Estimated by a model fitted to DFT

crystal  functional  remark  W$_{sep}$ [J/m^2]
Pm-3m YZn(100) on Fm-3m NbC(100)  estimated r2SCAN+rVV10  -  2.65
cubic Rb$_{3}$AuO(100) covered by tetragonal Zr$_{3}$Si(100)  estimated r2SCAN+rVV10  this method failed a lab check: work of separation  1.87